Machine-learning estimates, not calculations

At the surrogate r2SCAN+rVV10 level, the cubic BAs(110)/trigonal MgBr2(0001) interface shows a work per unit area to separate the interface into two free surfaces of 0.23 J m⁻². At the surrogate r2SCAN+rVV10 level, Pd(111) on a Li3PO4(110) substrate (remark: this method failed a lab check: a work of adhesion's change between two substrates) shows a reversible work per unit area to separate the interface into two free surfaces of 0.68 J m⁻². According to surrogate r2SCAN+rVV10, P4/mbm Hf3Si2(100) on R-3 Mo3Te4(01-12) has a work per unit area to separate the interface into two free surfaces of 1.59 J m⁻². At the surrogate r2SCAN+rVV10 level, C2/m NbTe2(10-1) on Fm-3m KI(100) (remark: this method failed a lab check: work of separation) shows a work per unit area to separate the interface into two free surfaces of 0.21 J m⁻². At the surrogate r2SCAN+rVV10 level, Al3Sc(111) on an AlN(11−20) substrate (remark: this method failed its lab check) shows a reversible work per unit area to separate the interface into two free surfaces of 2.06 J m⁻². At the surrogate r2SCAN+rVV10 level, the trigonal Ni2In3(0001)/trigonal TiTe2(0001) interface shows a work per unit area to separate the interface into two free surfaces of 0.74 J m⁻². According to surrogate r2SCAN+rVV10, the cubic Au(100)/monoclinic MgGeO3(110) interface (remark: this method failed a lab check: work of separation) has a work per unit area to separate the interface into two free surfaces of 0.7 J m⁻². According to surrogate r2SCAN+rVV10, the rhombohedral Bi(01-12)/trigonal CaMg2Bi2(10-11) interface (remark: this method failed a lab check: work of separation) has a work per unit area to separate the interface into two free surfaces of 0.48 J m⁻². At the surrogate r2SCAN+rVV10 level, the cubic Ni(111)/trigonal Ti6O(10-10) interface shows a work per unit area to separate the interface into two free surfaces of 4.42 J m⁻². At the surrogate r2SCAN+rVV10 level, the tetragonal TaTe4(100)/tetragonal Mo5Si3(110) interface shows a work per unit area to separate the interface into two free surfaces of 2.19 J m⁻². At the surrogate r2SCAN+rVV10 level, the TaN(10-10) (P-62m)/tetragonal MoO2(100) interface shows a work per unit area to separate the interface into two free surfaces of 2.66 J m⁻². According to surrogate r2SCAN+rVV10, the cubic LaMg3(111)/hexagonal HfB2(10-11) interface has a work per unit area to separate the interface into two free surfaces of 2.61 J m⁻². At the surrogate r2SCAN+rVV10 level, the rhombohedral KNdS2(0001)/cubic SrZrO3(100) interface shows a work per unit area to separate the interface into two free surfaces of 0.55 J m⁻². According to surrogate r2SCAN+rVV10, P4/mmm NbIr(101) on Fm-3m YSe(100) has a work per unit area to separate the interface into two free surfaces of 2.03 J m⁻². At the surrogate r2SCAN+rVV10 level, the cubic Pd(111)/rhombohedral Sr2NI(10-14) interface (remark: this method failed a lab check: work of separation) shows a work per unit area to separate the interface into two free surfaces of 1.49 J m⁻². According to surrogate r2SCAN+rVV10, the tetragonal AgGaSe2(101)/tetragonal InGaAs2(100) [zincblende (110)] interface has a work per unit area to separate the interface into two free surfaces of 0.59 J m⁻². According to surrogate r2SCAN+rVV10, the tetragonal KAlF4(001)/rhombohedral Bi2Se3(0001) interface has a work per unit area to separate the interface into two free surfaces of 0.11 J m⁻². At the surrogate r2SCAN+rVV10 level, the cubic Ag(111)/tetragonal YSi2(001) interface shows a work per unit area to separate the interface into two free surfaces of 1.87 J m⁻². According to surrogate r2SCAN+rVV10, the cubic Yb(100)/cubic Ta(110) interface has a work per unit area to separate the interface into two free surfaces of 2.37 J m⁻². According to surrogate r2SCAN+rVV10, Sr(111) on a ReB2(11−20) substrate (remark: this method has passed no lab check, and failed one on pairs that react) has a reversible work per unit area to separate the interface into two free surfaces of 2.58 J m⁻². According to surrogate r2SCAN+rVV10, the hexagonal TaS2(0001)/hexagonal Pt2Si3(0001) interface has a work per unit area to separate the interface into two free surfaces of 1.38 J m⁻². According to surrogate r2SCAN+rVV10, the cubic Na(110)/tetragonal Hf3Te2(001) interface has a work per unit area to separate the interface into two free surfaces of 0.57 J m⁻². At the surrogate r2SCAN+rVV10 level, the cubic PrH2(111)/tetragonal Ti2N(111) interface shows a work per unit area to separate the interface into two free surfaces of 2.03 J m⁻². According to surrogate r2SCAN+rVV10, the tetragonal InGaSb2(112) [zincblende (110)]/trigonal SrMg2N2(0001) interface has a work per unit area to separate the interface into two free surfaces of 0.5 J m⁻². At the surrogate r2SCAN+rVV10 level, P-421c Pd4S(110) on P63/mmc Zn(0001) shows a work per unit area to separate the interface into two free surfaces of 3.19 J m⁻². According to surrogate r2SCAN+rVV10, Nb(110) on NiGe(011) (MnP structure) (remark: this method has passed no lab check, and failed one on pairs that react) has a reversible work per unit area to separate the interface into two free surfaces of 3.39 J m⁻². According to surrogate r2SCAN+rVV10, Sc(0001) on a W2B(101) substrate (remark: this method has passed no lab check, and failed one on pairs that react) has a reversible work per unit area to separate the interface into two free surfaces of 4.54 J m⁻². According to surrogate r2SCAN+rVV10, the cubic VIr3(100)/cubic YPt3(100) interface has a work per unit area to separate the interface into two free surfaces of 5.62 J m⁻². At the surrogate r2SCAN+rVV10 level, the cubic Co2MnGa(111)/hexagonal Ru(0001) interface shows a work per unit area to separate the interface into two free surfaces of 4.78 J m⁻². At the surrogate r2SCAN+rVV10 level, P-6m2 TaN(10-11) on Fm-3m LiBr(100) (remark: this method failed a lab check: work of separation) shows a work per unit area to separate the interface into two free surfaces of 0.99 J m⁻². According to surrogate r2SCAN+rVV10, the tetragonal IrO2(100)/hexagonal TiB2(10-11) interface has a work per unit area to separate the interface into two free surfaces of 3.63 J m⁻². At the surrogate r2SCAN+rVV10 level, the hexagonal Ni3N(0001)/tetragonal In(001) interface shows a work per unit area to separate the interface into two free surfaces of 2.84 J m⁻².